Crystal; Symmetry; Functional; Remark; Result
HgCrBr₂F; P4/mmm; ML-HSE06; -; predicted band gap 0.00 eV
amorphous N61Ta27Si12 oxide; -; ML-r²SCAN with HSE06's shift; "a learned potential made the glass; this method failed a lab check"; predicted Tauc gap 4.25 eV
V₁₂Sn₃Sb(011) slab; Pmmm; ML-r²SCAN; -; adsorption energy of HCOO by r2SCAN -3.49 eV
La6Mg2NiPd3O18; R-3; ML-r²SCAN+rVV10; without LO-TO splitting; highest zone-center phonon 680 cm⁻¹